Estimates from a network trained on simulations for materials that may not exist (not simulated directly)

## ordered TaIn0.75Ga2.25 (P4/mmm, No. 123), (101)-oriented surface
an ML model of the study of adsorption in HSE06 (starting from r2SCAN's structures) results
adsorption energy of H by HSE06: -0.51 eV

## AlCa3As3 (Cmce, No. 64), (100)-oriented surface
ML-RPBE results
adsorption energy of H by RPBE: 0.91 eV

## Li2BeS2 (Ibam), (001) surface
ML-RPBE results
adsorption energy of CO by RPBE: -0.12 eV

## NiTb2As (Cmcm, No. 63), (010)-oriented surface
an ML model of the study of adsorption in HSE06+D4 (starting from r2SCAN's structures) results
adsorption energy of O by HSE06+D4: -1.18 eV

## GaPt3Co4 (P4/mmm, No. 123), (112)-oriented surface
an ML model of the study of adsorption in HSE06+D4 (starting from r2SCAN's structures) results
adsorption energy of C by HSE06+D4: 2.37 eV

## nickel diantimonide (Fm-3m, No. 225), (111)-oriented surface
an ML model of the study of adsorption in HSE06+D4 (starting from r2SCAN's structures) results
adsorption energy of H2O by HSE06+D4: -0.34 eV

## Nb4Sr3O12 (Im-3m, No. 229), (100)-oriented surface
an ML model of the study of adsorption in HSE06+D4 (starting from r2SCAN's structures) results
adsorption energy of CO by HSE06+D4: -1.37 eV

## RaSiO3 (Fd-3), (110) surface
ML-RPBE results
adsorption energy of O by RPBE: 2.14 eV

## Pd2Ir3Os2 (R-3m, No. 166), (01-15)-oriented surface
ML-RPBE results
adsorption energy of O by RPBE: 0.24 eV

## Rb6Ge2As2PdS19 (R-3, No. 148), (10-11)-oriented surface
ML-r2SCAN results
adsorption energy of N by r2SCAN: 1.80 eV

## GaFeCo2 (Cmcm, No. 63), (111)-oriented surface
ML-RPBE results
adsorption energy of C by RPBE: 1.70 eV

## InY5As4 (Cmcm, No. 63), (102)-oriented surface
an ML model of the study of adsorption in HSE06 (starting from r2SCAN+rVV10's structures) results
adsorption energy of O by HSE06: -1.62 eV